Machine-learning estimates, not calculations

compound	space group	system	theory	remark	result
4H-carborundum	-	interstitial Mg diffusion, q = +2	ML-predicted DFT (r2SCAN)	-	migration barrier 2.39 eV
beta-trisilicon tetranitride	-	complex of a C substitutional on N and a Nb substitutional on Si	estimated hybrid DFT (HSE06)	-	association energy ((C(N)–Nb(Si))′′ formed from C(N)′ + Nb(Si)′, positive if bound) -0.68 eV
α-quartz silicon(IV) oxide	-	interstitial Br diffusion, q = +3	surrogate DFT (r2SCAN)	-	migration barrier 0.68 eV
bixbyite diindium trioxide	-	interstitial Re diffusion, q = +3	ML-estimated DFT (r2SCAN)	-	migration barrier 1.87 eV
zinc-blende gallium monophosphide	F-43m, No. 216	complex of a Ca substitutional on Ga and a Ca substitutional on Ga	estimated hybrid DFT (HSE06)	-	association energy ((Ca(Ga)–Ca(Ga))′ formed from Ca(Ga)′ + Ca(Ga)′ + h⁺, positive if bound) -0.1 eV
anatase titanium(IV) oxide	-	complex of a B substitutional on Ti and a La substitutional on Ti	estimated hybrid DFT (HSE06)	shallow levels aren't counted	transition level ε(1−/0) measured from the VBM 1.28 eV
ZrSiO4	I41/amd	Ca on Si's site next to interstitial Ni	surrogate hybrid DFT (HSE06)	-	association energy (neutral defects, positive if bound) 5.02 eV
ceria (CeO2)	Fm-3m	vacancy of O next to a vacancy of O	surrogate hybrid DFT (HSE06)	shallow levels aren't counted	transition level ε(0/1+) measured from the VBM 3.03 eV
C-type yttrium sesquioxide	-	complex of a Se substitutional on O and a Sr substitutional on Y	ML-hybrid DFT (HSE06)	shallow levels aren't counted	transition level ε(1−/0) measured from the VBM 1.84 eV
zinc-blende gallium monoarsenide	-	interstitial W diffusion, q = +1	ML-hybrid DFT (HSE06)	-	migration barrier 1.25 eV
cuprite (red copper oxide)	-	complex of a K substitutional on Cu and a S substitutional on O	ML-hybrid DFT (HSE06)	shallow levels aren't counted	transition level ε(1+/2+) measured down from the CBM 1.86 eV
CuAu-I ordered GaInAs2	P-4m2, No. 115	complex of a Fe substitutional on In and a Lu substitutional on Ga, ordered alloy	ML-hybrid DFT (HSE06)	shallow levels aren't counted	transition level ε(1−/0) measured from the VBM 0.4 eV
diamond cubic elemental silicon	Fd-3m, No. 227	complex of Zn on a lattice site and a N interstitial defect	surrogate hybrid DFT (HSE06)	shallow levels aren't counted	transition level ε(1−/0) measured from the VBM 0.48 eV
alpha-Al2O3	R-3c	Re on Al's site next to interstitial Li	ML-estimated hybrid DFT (HSE06)	shallow levels aren't counted	transition level ε(2−/1−) measured from the VBM 7.88 eV
zinc-blende indium monophosphide	F-43m, No. 216	complex of a B substitutional on In and a F substitutional on P	surrogate hybrid DFT (HSE06)	-	association energy (E_F at the VBM, positive if bound) 0.69 eV
zinc-blende ZnS	-	Ta–vacancy pair moving on the Zn sublattice, q = +1	ML-estimated DFT (r2SCAN)	-	migration barrier 1.77 eV
zinc-blende AlAs	F-43m	In on Al's site next to Ti on Al's site	ML-estimated hybrid DFT (HSE06)	shallow levels aren't counted	transition level ε(1−/0) measured from the VBM 1.98 eV
monoclinic hafnium(IV) oxide	P2_1/c, No. 14	complex of a Mo substitutional on Hf and a Si substitutional on O	estimated hybrid DFT (HSE06)	shallow levels aren't counted	transition level ε(0/1+) measured from the VBM 2.78 eV
alpha-gallium mononitride	-	complex of a Nb substitutional on Ga and a H interstitial defect	ML-hybrid DFT (HSE06)	shallow levels aren't counted	transition level ε(0/1+) measured from the VBM 2.57 eV
C	Fd-3m	interstitial Be next to interstitial Na	ML-predicted hybrid DFT (HSE06)	-	association energy ((Be(i)–Na(i))•• formed from Be(i)• + Na(i)•, positive if bound) -0.79 eV
zinc-blende cadmium(II) telluride	-	N–vacancy pair moving on the Te sublattice, q = -1	estimated hybrid DFT (HSE06)	-	migration barrier 1.93 eV
rock-salt magnesium monoxide	-	complex of a F substitutional on O and a S substitutional on O	estimated hybrid DFT (HSE06)	shallow levels aren't counted	transition level ε(1−/1+) measured from the VBM 6.52 eV
wurtzite aluminium nitride	-	complex of a Hf substitutional on Al and a Mn interstitial defect	ML-predicted hybrid DFT (HSE06)	shallow levels aren't counted	transition level ε(0/1+) measured down from the CBM 1.12 eV
BN	F-43m	Be on B's site next to Si on N's site	ML-predicted hybrid DFT (HSE06)	shallow levels aren't counted	transition level ε(0/1+) measured from the VBM 1.73 eV
HfZrO4 (hafnium zirconate)	Pc, No. 7	complex of a C substitutional on Zr and a P substitutional on Hf, ordered alloy	estimated hybrid DFT (HSE06)	shallow levels aren't counted	transition level ε(3−/1−) measured from the VBM 4.38 eV
α-quartz GeO2	P3121	Al on Ge's site next to Ti on Ge's site	surrogate hybrid DFT (HSE06)	-	association energy ((Al(Ge)–Ti(Ge))× formed from Al(Ge)× + Ti(Ge)×, positive if bound) 0.21 eV
tetragonal tin(II) oxide	-	interstitial Pd diffusion, q = +3	ML-hybrid DFT (HSE06)	-	migration barrier 0.98 eV
Si2N2O (disilicon dinitride oxide)	Cmc2_1, No. 36	complex of a Be substitutional on Si and a Sn substitutional on Si	ML-predicted hybrid DFT (HSE06)	shallow levels aren't counted	transition level ε(4−/2−) measured from the VBM 5.84 eV
zinc-blende ZnTe	-	interstitial Mo diffusion, q = +3	ML-estimated DFT (r2SCAN)	-	migration barrier 1.39 eV
A-lanthanum sesquioxide	-	complex of a B substitutional on La and a Fe substitutional on La	surrogate hybrid DFT (HSE06)	-	association energy (neutral defects, positive if bound) 0.4 eV
zircon-type hafnium(IV) silicate	-	complex of a N substitutional on O and a Zn substitutional on Si	estimated hybrid DFT (HSE06)	-	association energy ((N(O)–Zn(Si))′′′ formed from N(O)′ + Zn(Si)′′, positive if bound) -1.33 eV
wurtzite BeO	P63mc	Ge on Be's site next to Hf on Be's site	estimated hybrid DFT (HSE06)	-	association energy ((Ge(Be)–Hf(Be))× formed from Ge(Be)× + Hf(Be)×, positive if bound) 1.56 eV